Estimated by a model fitted to DFT

1. Th3N4(0001) [R-3m] covered by Ta2Se3(10-1) [P21/m]: ML-estimated r2SCAN+rVV10 (remark: this method failed a lab check: work of separation) ideal work of separation (W_sep) 0.75 J/m^2
2. Si(100) [Fd-3m] covered by LaTaO4(001) [P21/c]: ML-estimated r2SCAN+rVV10 ideal work of separation (W_sep) 1.17 J/m^2
3. film of Hf(0001) on LaScO3(010): ML-estimated r2SCAN+rVV10 (remark: this method failed a lab check: a work of adhesion's change between two substrates) separation work 2.11 J/m^2
4. SrHfO3(001) [Pnma] covered by CoGa(110) [Pm-3m]: ML-estimated r2SCAN+rVV10 (remark: this method failed a lab check: work of separation) ideal work of separation (W_sep) 1.32 J/m^2
5. Pd5B2(100) [C2/c] covered by Sb(0001) [R-3m]: ML-estimated r2SCAN+rVV10 ideal work of separation (W_sep) 1.7 J/m^2
6. P31c Ge3N4(10-10) on Amm2 BaTiO3(010): ML-estimated r2SCAN+rVV10 ideal work of separation (W_sep) 1.91 J/m^2
7. P6/mmm YbSi2(10-11) on F-43m TmNiSb(110): ML-estimated r2SCAN+rVV10 (remark: this method failed a lab check: work of separation) ideal work of separation (W_sep) 1.93 J/m^2
8. TiO2(101) [P42/mnm] covered by IrGe(001) [Pnma]: ML-estimated r2SCAN+rVV10 (remark: this method failed a lab check: work of separation) ideal work of separation (W_sep) 1.01 J/m^2
9. HfO2(110) [Fm-3m] covered by SnTe(111) [Fm-3m]: ML-estimated r2SCAN+rVV10 ideal work of separation (W_sep) 0.6 J/m^2
10. film of NiAl(110) on BaO-terminated BaTiO3(001): ML-estimated r2SCAN+rVV10 (remark: this method failed a lab check: a work of adhesion's change between two substrates) separation work 0.75 J/m^2
11. LiO(0001) [P63/mmc] covered by SnF3(111) [Fm-3m]: ML-estimated r2SCAN+rVV10 ideal work of separation (W_sep) 1.11 J/m^2
12. CuAlTe2(110) [I-42d] covered by CuAl(001) [C2/m]: ML-estimated r2SCAN+rVV10 (remark: this method failed a lab check: work of separation) ideal work of separation (W_sep) 1.38 J/m^2
13. SrPd5(10-10) [P6/mmm] covered by Pt2Si(101) [I4/mmm]: ML-estimated r2SCAN+rVV10 ideal work of separation (W_sep) 3.14 J/m^2
14. NaBr(100) [Fm-3m] covered by KCl(100) [Fm-3m]: ML-estimated r2SCAN+rVV10 ideal work of separation (W_sep) 0.18 J/m^2
15. VB2(10-12) [P6/mmm] covered by ZrRu(100) [Pm-3m]: ML-estimated r2SCAN+rVV10 ideal work of separation (W_sep) 4.68 J/m^2
16. Pm-3m MgAu(111) on P63/mmc CaIn2P2(0001): ML-estimated r2SCAN+rVV10 (remark: this method failed a lab check: work of separation) ideal work of separation (W_sep) 1.82 J/m^2
17. Fm-3m TiN(100) on R-3m RbTbS2(10-14): ML-estimated r2SCAN+rVV10 (remark: this method failed a lab check: work of separation) ideal work of separation (W_sep) 0.69 J/m^2
18. TmOI(001) [P4/nmm] covered by Ir3Ge7(100) [Im-3m]: ML-estimated r2SCAN+rVV10 (remark: this method failed a lab check: work of separation) ideal work of separation (W_sep) 0.42 J/m^2
19. As2Se3(010) [P21/c] covered by Co2Si(001) [Pnma]: ML-estimated r2SCAN+rVV10 (remark: this method failed a lab check: work of separation) ideal work of separation (W_sep) 1.78 J/m^2
20. YP(100) [Fm-3m] covered by TiN(100) [Fm-3m]: ML-estimated r2SCAN+rVV10 ideal work of separation (W_sep) 0.95 J/m^2
21. Pm-3m SrTl(110) on P-4m2 Ga2AsP(112) [zincblende (110)]: ML-estimated r2SCAN+rVV10 (remark: this method failed a lab check: work of separation) ideal work of separation (W_sep) 1.34 J/m^2
22. MgPd(110) [Pm-3m] covered by PdSb2(110) [Pa-3]: ML-estimated r2SCAN+rVV10 ideal work of separation (W_sep) 2.02 J/m^2
23. CaWO4(112) [I41/a] covered by NbP(001) [I41md]: ML-estimated r2SCAN+rVV10 (remark: this method failed a lab check: work of separation) ideal work of separation (W_sep) 1.57 J/m^2
24. film of La(111) on TiO2-terminated BaTiO3(001): ML-estimated r2SCAN+rVV10 (remark: this method failed a lab check: a work of adhesion's change between two substrates) separation work 2.88 J/m^2
25. Pb(111) [Fm-3m] covered by NbTe4(111) [P4/mcc]: ML-estimated r2SCAN+rVV10 ideal work of separation (W_sep) 0.72 J/m^2
26. Pa(101) [I4/mmm] covered by TiIr3(111) [Pm-3m]: ML-estimated r2SCAN+rVV10 ideal work of separation (W_sep) 5.23 J/m^2
27. Co2AlSi2(0001) [P-3m1] covered by Pr(0001) [P63/mmc]: ML-estimated r2SCAN+rVV10 ideal work of separation (W_sep) 3.73 J/m^2
28. PtS(112) [P42/mmc] covered by GeF2(100) [P212121]: ML-estimated r2SCAN+rVV10 ideal work of separation (W_sep) 1 J/m^2
29. AgBr(100) [Fm-3m] covered by BN(0001) [P63/mmc]: ML-estimated r2SCAN+rVV10 ideal work of separation (W_sep) 0.34 J/m^2
30. Cs2S(001) [Pnma] covered by PdSi(101) [Pnma]: ML-estimated r2SCAN+rVV10 (remark: this method failed a lab check: work of separation) ideal work of separation (W_sep) 0.8 J/m^2
31. TiAlN2(001) [P4/mmm] [rock salt (100)] covered by AuSn(10-11) [P63/mmc]: ML-estimated r2SCAN+rVV10 ideal work of separation (W_sep) 1.64 J/m^2
32. Na2O(111) [Fm-3m] covered by LiZn(111) [Fd-3m]: ML-estimated r2SCAN+rVV10 (remark: this method failed a lab check: work of separation) ideal work of separation (W_sep) 0.91 J/m^2